# Values estimated by a neural network for possibly hypothetical materials (not calculations)

When RuAl(110) on a Ta2C(01−12) substrate is calculated with ML-r²SCAN+rVV10 (remark: this method failed a lab check), the interfacial cleavage energy is 3.9 J/m2.
We ran ML-r²SCAN+rVV10 on Pd(001) on an Al-ended Nb2AlC(0001) substrate (remark: this method failed a lab check) and found that its interfacial cleavage energy is 5.0 J/m2.
When La(111) on B-ended ZrB2(0001) (aluminium diboride structure) is calculated with ML-r²SCAN+rVV10 (remark: this method failed a lab check), the interfacial cleavage energy is 4.7 J/m2.
When Al3Sc(111) on a NbC(110) substrate is calculated with ML-r²SCAN+rVV10 (remark: this method failed a lab check), the interfacial cleavage energy is 3.6 J/m2.
When Tl(0001) on a C-ended Ti3AlC(001) substrate is calculated with ML-r²SCAN+rVV10 (remark: this method failed a lab check), the interfacial cleavage energy is 1.4 J/m2.
We ran ML-r²SCAN+rVV10 on CuPd(110) on CeO2(111) (fluorite structure) (remark: this method failed a lab check) and found that its interfacial cleavage energy is 1.4 J/m2.
We ran ML-r²SCAN+rVV10 on Cu(111) on a MoB2(10−14) substrate (remark: this method failed a lab check) and found that its interfacial cleavage energy is 3.2 J/m2.
When Sb(0001) on Zr-ended ZrB2(0001) (aluminium diboride structure) is calculated with ML-r²SCAN+rVV10 (remark: this method failed a lab check), the interfacial cleavage energy is 2.0 J/m2.